K$_3$(H$_2$SeO$_4$)(HSeO$_4$)$_3$ (space group P1) by ML-r2SCAN => density of states effective mass for electrons 0.71 m₀
Cs2LaPu2Te6 (space group Pna21) by ML-r2SCAN+rVV10 => energy of cohesion 4.07 eV/atom
La$_3$Pd$_3$Ga$_2$ (space group C2/m) by ML-r2SCAN => imaginary part of the dielectric constant due to interband transitions at 2 eV 15.1
MgZn$_3$Cu$_{16}$O$_{20}$ (space group Cc), (010) slab, from the bulk band edges by ML-HSE06 => EA 4.14 eV
KCuThSe2S (space group Cmcm) by ML-r2SCAN+rVV10 => conduction-band effective mass along c 1.67 m₀
BaIn$_2$O$_4$ (space group P2$_1$/c), $\mathrm{H_{i}}$ by ML-r2SCAN with HSE06 band edges (remark: further charges may be stable) => E$_{CBM}$ - E(0/+) 0.00 eV
TeO$_2$ (100) with a ZnO$_2$H$_2$ (001) overlayer by ML-r2SCAN+rVV10 => interface dipole (ID) 1.11 eV
GaSb (110) on RbCaF$_3$ (110), coincidence cell 3 by ML-r2SCAN+rVV10 with HSE06 band edges => E$_c$(GaSb) - E$_c$(RbCaF$_3$) -2.12 eV
CsXeF$_7$ (space group Amm2) by ML-r2SCAN => B/G 2.59
SrBr$_2$F$_8$ (space group I$\bar{4}$) by ML-r2SCAN => shear wave velocity 1.44 km s⁻¹
Cu2MgHfSe3S (space group Cm) by ML-r2SCAN => largest gap in the phonon spectrum 33 cm^-1
Sc$_2$In$_2$Fe (space group I4/mmm) by ML-r2SCAN => lowest plasmon frequency 12.8 eV